Surrogate-model predictions for materials that may not exist (not first-principles results)

## Pd6PtSb (P4/mmm)
ML-r2SCAN results
imaginary dielectric function ε_2 (interband only) at 0.75 eV: 75

## LiZrRuSb (F-43m)
ML-r²SCAN shifted to the HSE06 gap results
limiting efficiency of a 0.5-micrometre-thick solar cell based on the direct absorption spectrum: 9.8 %